ML estimates (not simulated directly):

Crystal; Symmetry; Functional; Hydrostatic bulk modulus [GPa]
MnPd6Sb; P4/mmm, #123; ML-r2SCAN; 163
YCa3; Pm-3m; ML-r2SCAN; 21
La3SbSe2; C2/c, #15; ML-r2SCAN; 66
Ta3V3Rh2; Pmm2, #25; ML-r2SCAN; 236
Ca6La4Cu4P7F; P-1, #2; ML-r2SCAN; 67
La2Y3In2Ga3Ag10; C2, #5; ML-r2SCAN; 79
Y4VAsSe2; P2/m, #10; ML-r2SCAN+rVV10; 75
Li4TiSbMo2O10; C2, #5; ML-r2SCAN+U; 116
CaGdNiO4; I4mm, #107; ML-r2SCAN+U; 160
Ce5Si3; I4/mcm, #140; ML-r2SCAN; 53
Ir4N3Ge; Pmmm, #47; ML-r2SCAN; 278
C12H2PdI2F4; P-1; ML-r2SCAN+rVV10; 15